# Learned estimates of DFT results for known or invented materials

IrSbSe (space group P2_1/c, No. 14) was studied in ML-r2SCAN+rVV10 (remark: without LO-TO splitting), where its highest Γ-point phonon frequency equals 253 cm-1.
Zr9Re4O3 (space group P63/mmc) was studied in ML-DFT (r2SCAN) (remark: without LO-TO splitting), where its highest Γ-point phonon frequency equals 469 cm-1.
Sr6Te3SeS2 (space group C2/m, No. 12) was studied in ML-r2SCAN+rVV10 (remark: without LO-TO splitting), where its highest Γ-point phonon frequency equals 207 cm-1.
Within ML-r2SCAN+U, gallium vanadate (space group C2/m, No. 12) (remark: without LO-TO splitting) is found to have a highest Γ-point phonon frequency of 961 cm-1.
Within ML-r2SCAN+U, CrCl3·6H2O (space group C2/c, No. 15) (remark: without LO-TO splitting) is found to have a highest Γ-point phonon frequency of 3775 cm-1.
Within ML-hybrid DFT (HSE06), BaAu2SiSe4 (space group C222_1, No. 20) (remark: without LO-TO splitting) is found to have a highest Γ-point phonon frequency of 418 cm-1.
BaSrCa4O6 (space group P2_1, No. 4) was studied in ML-DFT (r2SCAN) (remark: without LO-TO splitting), where its highest Γ-point phonon frequency equals 501 cm-1.
NaAc2IrO6 (space group P4/nmm, No. 129) was studied in ML-DFT (r2SCAN) (remark: without LO-TO splitting), where its highest Γ-point phonon frequency equals 723 cm-1.
ordered CdSn0.5Si0.5As2 (space group I-42m, No. 121) was studied in ML-r2SCAN+rVV10 (remark: without LO-TO splitting), where its highest Γ-point phonon frequency equals 388 cm-1.
Sr2Al2O5 (space group Pbca) was studied in ML-r2SCAN+U (remark: without LO-TO splitting), where its highest Γ-point phonon frequency equals 884 cm-1.
MnCoCuPtSe8 (space group Amm2, No. 38) was studied in ML-r2SCAN+rVV10 (remark: without LO-TO splitting), where its highest Γ-point phonon frequency equals 275 cm-1.
rubidium chlorochromate (space group P2_1/c, No. 14) was studied in ML-DFT (r2SCAN) (remark: without LO-TO splitting), where its highest Γ-point phonon frequency equals 1026 cm-1.